Surrogate-model predictions

formula & functional & remark & ideal work of separation [J/m²] \\
\hline
Pd(100) (Fm-3m) on a Sr$_{2}$TiO$_{4}$(001) (I4/mmm) substrate & estimated r²SCAN+rVV10 & this method failed a lab check: work of separation & 1.27 \\
P63/mmc MnSb(10-10) on P6222 NbGe2(10-10) & estimated r²SCAN+rVV10 & - & 1.95 \\
TaN(100) (Fm-3m) on a BaZnF$_{4}$(110) (Cmc2$_{1}$) substrate & estimated r²SCAN+rVV10 & this method failed a lab check: work of separation & 1.21 \\
MgBr$_{2}$(0001) (P-3m1) on a Si$_{3}$N$_{4}$(0001) (P6$_{3}$/m) substrate & estimated r²SCAN+rVV10 & - & 0.28 \\
P4/nmm TaMoN(001) on I4/mcm TlInTe2(211) & estimated r²SCAN+rVV10 & this method failed a lab check: work of separation & 0.88 \\
ZrB$_{12}$(100) (Fm-3m) on a Hf$_{5}$Si$_{3}$(10-10) (P6$_{3}$/mcm) substrate & estimated r²SCAN+rVV10 & - & 4.5 \\
P63/mmc Zr2N2S(0001) on P63/mmc Na3Sb(10-10) & estimated r²SCAN+rVV10 & - & 0.46 \\
LaBO$_{3}$(011) (Pnma) on a ZrSiO$_{4}$(110) (I4$_{1}$/amd) substrate & estimated r²SCAN+rVV10 & - & 0.58 \\
I-42d AgInSe2(110) on I-42m Cu2HgSiTe4(110) & estimated r²SCAN+rVV10 & - & 0.68 \\
Sr(111) bonded to HfSi$_{2}$(101) & estimated r²SCAN+rVV10 & this method has passed no lab check, and failed one on pairs that react & 1.83 \\
R-3m Sb(0001) on P-3m1 CaZn2As2(0001) & estimated r²SCAN+rVV10 & this method failed a lab check: work of separation & 0.65 \\
CuPd(110) bonded to Sr-terminated SrHfO$_{3}$(101) & estimated r²SCAN+rVV10 & this method failed a lab check: a work of adhesion's change between two substrates & 1.43 \\
Al$_{2}$O$_{3}$(100) (C2/m) on a Pb$_{2}$O$_{3}$(10-1) (P2$_{1}$/c) substrate & estimated r²SCAN+rVV10 & - & 0.96 \\
CoSn$_{2}$(100) (I4/mcm) on a ScSe(100) (Fm-3m) substrate & estimated r²SCAN+rVV10 & - & 1.16 \\
HfS$_{2}$(0001) (P-3m1) on an InI(001) (Cmcm) substrate & estimated r²SCAN+rVV10 & - & 0.27 \\
Mo(111) (Im-3m) on an YSi$_{2}$(10-10) (P6/mmm) substrate & estimated r²SCAN+rVV10 & - & 4.11 \\